In₀.₄₃₇₅Ga₀.₅₆₂₅As/In₀.₁₂₅Ga₀.₈₇₅As, pseudomorphic on InP(001) by ML-HSE06 with spin–orbit coupling (remark: this method failed a lab check) => CBO (In₀.₁₂₅Ga₀.₈₇₅As − In₀.₄₃₇₅Ga₀.₅₆₂₅As) 0.10 eV
Hg₀.₃₁₂₅Cd₀.₆₈₇₅Se/Hg₀.₁₈₇₅Zn₀.₈₁₂₅Se₀.₀₆₂₅Te₀.₉₃₇₅, pseudomorphic on CdSe(001) by ML-HSE06 with spin–orbit coupling (remark: this method failed a lab check) => CBO (Hg₀.₁₈₇₅Zn₀.₈₁₂₅Se₀.₀₆₂₅Te₀.₉₃₇₅ − Hg₀.₃₁₂₅Cd₀.₆₈₇₅Se) 1.20 eV
In0.125Ga0.875P/AlAs on Cd0.625Mg0.375S(110) by ML-HSE06 with spin–orbit coupling (remark: this method failed a lab check) => CBO (AlAs − In₀.₁₂₅Ga₀.₈₇₅P) 0.26 eV
In₀.₁₈₇₅Al₀.₃₁₂₅Ga₀.₅P/In₀.₁₈₇₅Ga₀.₈₁₂₅As, pseudomorphic on Ge(001) by ML-HSE06 with spin–orbit coupling (remark: this method failed a lab check) => CBO (In₀.₁₈₇₅Ga₀.₈₁₂₅As − In₀.₁₈₇₅Al₀.₃₁₂₅Ga₀.₅P) -0.26 eV